None of the values below was calculated or measured; each is a machine-learned estimate of what the named method would yield. Some random noise has been added.

For a P–C defect pair (P_Ge–C_i) in zinc-blende SiGe (an ordered alloy), the binding energy (positive = bound) for neutral defects expected from estimated HSE is 1.3 eV.
For substitutional Co complexed with substitutional Sb (Co_Ge–Sb_Ge) in diamond-cubic Ge, we find the estimated HSE binding energy of the complex (neutral defects, positive if bound) to be 1.7 eV.
Estimated HSE | the defect in silicon (Si) made by adding an interstitial F atom to the dopant-decorated vacancy Bi3V | interstitial detachment energy (cost of moving the added interstitial far from the cluster, all species neutral) | about 2.42 eV
The total neutral-cluster binding energy that estimated HSE assigns to a vacancy whose nearest neighbours include one Te and three Ge in silicon-I is about 4.2 eV.
For the binding energy of the complex (positive means attraction) for neutral defects of a Zn–Ta defect pair (Zn(Ge)–Ta(i)) in germanium, estimated HSE yields about 1.5 eV.
Entry for Cu on Ge's site next to interstitial Cl in diamond-cubic Ge (Fd-3m): estimated HSE association energy (positive = bound) for neutral defects = 1.45 eV.
We consider the Al interstitial added to a vacancy with one P on neighbouring lattice sites in diamond cubic silicon (remark: all defects neutral), for which the estimated HSE incremental interstitial binding energy is about 5.9 eV.
Estimated HSE | the (Hf(Ge)–C(i)) defect complex in Ge | complex binding energy (energy cost of separating the pair) for neutral pair from neutral constituents | 2.02 eV
For a system consisting of the defect in diamond-cubic Ge (Fd-3m) made by adding a single B interstitial to the vacancy-centred Al2V cluster, the estimated HSE interstitial binding energy (relative to the existing neutral cluster and a distant neutral interstitial, positive if bound) is about 5.1 eV.
What does estimated HSE give for the incremental interstitial binding energy of the defect in diamond cubic elemental silicon (Fd-3m, #227) made by adding the Mo interstitial to a vacancy with three As on neighbouring lattice sites (remark: all defects neutral)? 1.69 eV.
For Re on Si's site next to Zn on Si's site in zinc-blende SiGe (F-43m, an ordered alloy), we find the estimated HSE binding energy E$_b$ (neutral pair from neutral constituents, positive means attraction) to be 0.6 eV.
Estimated HSE puts the complex binding energy (positive means attraction) for neutral pair from neutral constituents for the Cu-Mo pair (Cu(Ge)–Mo(i)) in α-Ge at 2.11 eV.
For a substitutional F atom neighboring a substitutional Se atom in Ge (germanium), we find the estimated HSE complex binding energy (isolated defects minus complex) for neutral pair from neutral constituents to be 2.06 eV.
Estimated Eb (neutral pair from neutral constituents, > 0 is attractive) for Ge-site H adjacent to N in an interstitial position in zinc-blende SiGe (chemically ordered alloy) (estimated HSE): about 3.43 eV.
With exchange and correlation described by estimated HSE, the E_b for neutral defects (positive means attraction) for Fe on Ge's site next to Mn on Si's site in zinc-blende SiGe (F-43m, an ordered alloy) is 1.5 eV.
According to estimated HSE, the binding energy (positive if they attract) (between neutral defects) for a defect pair of the W interstitial and a substitutional Pt impurity at the Si site in zinc blende Si$_{0.5}$Ge$_{0.5}$ (F$\bar{4}$3m, ordered alloy) equals 1.32 eV.
